Calculated results with some random noise added

compound; space group; case; functional; remark; migration energy barrier along the [0 0 1] direction [eV]
HfO2; Pca21; Co migration by the interstitial mechanism, polar orthorhombic, charge +3; approximate r2SCAN meta-GGA; "At the highest saddle the closed shell isn't the lowest electronic state; If the spin changes on the way, to 4 unpaired electrons, the barrier in r2SCAN could be as low as 2.86 eV; If the spin changes on the way, to 4 unpaired electrons, the barrier in HSE06 could be as low as 2.84 eV; If the spin changes on the way, to 2 unpaired electrons, the barrier in r2SCAN in the smaller cell could be as low as 3.11 eV"; 3.32